Estimated by a model fitted to DFT

ML-r²SCAN+rVV10 gives Ag2BaS2(10-11) (P-3m1) with a BaPd(010) (Cmcm) overlayer (remark: this method failed a lab check: work of separation) a work of separation of 0.83 J/m².